Ni5Ga3 on GaAs(001) by ML-r2SCAN with HSE06 band edges (remark: this method failed a lab check) → electron Schottky barrier 0.7 eV
ZrCu5 on AlGaN2(0001) by ML-r2SCAN with HSE06 band edges (remark: this method failed a lab check) → electron Schottky barrier 1.5 eV
WIr on a SiGe (100) substrate by ML-r2SCAN with HSE06 band edges (remark: this method failed a lab check) → electron Schottky barrier 0.7 eV
Ti3Ga on GaN(10-10) by ML-r2SCAN with HSE06 band edges (remark: this method failed a lab check) → electron Schottky barrier 0.6 eV
NiP3 on an AlN (000-1) substrate by ML-r2SCAN with HSE06 band edges (remark: this method failed a lab check) → electron Schottky barrier 2.3 eV
MoNi3 on CdTe(001) by ML-r2SCAN with HSE06 band edges (remark: this method failed a lab check) → electron Schottky barrier 0.5 eV
NiB on an AlGaN2 (10-10) substrate by ML-r2SCAN with HSE06 band edges (remark: this method failed a lab check) → electron Schottky barrier 1.7 eV
MoIr on an InAs (100) substrate by ML-r2SCAN with HSE06 band edges (remark: this method failed a lab check) → electron Schottky barrier -0.3 eV
V5Si3 on CdS(0001) by ML-r2SCAN with HSE06 band edges (remark: this method failed a lab check) → electron Schottky barrier -0.2 eV
Hf2Ga on a GaSb (110) substrate by ML-r2SCAN with HSE06 band edges (remark: this method failed a lab check) → electron Schottky barrier 0.3 eV
WC on a Ge (111) substrate by ML-r2SCAN with HSE06 band edges (remark: this method failed a lab check) → electron Schottky barrier 0.6 eV
Ca3Au on a diamond (111) substrate by ML-r2SCAN with HSE06 band edges (remark: this method failed a lab check) → electron Schottky barrier 4.0 eV
TaRh3 on N-terminated diamond(001) by ML-r2SCAN with HSE06 band edges (remark: this method failed a lab check) → electron Schottky barrier 3.3 eV
Ti3Pt5 on an InGaP2 (001) substrate by ML-r2SCAN with HSE06 band edges (remark: this method failed a lab check) → electron Schottky barrier 0.8 eV
ErGa2 on an AlN (000-1) substrate by ML-r2SCAN with HSE06 band edges (remark: this method failed a lab check; 4f levels left out) → electron Schottky barrier 2.4 eV
HfGa3 on ZnTe(001) by ML-r2SCAN with HSE06 band edges (remark: this method failed a lab check) → electron Schottky barrier 1.1 eV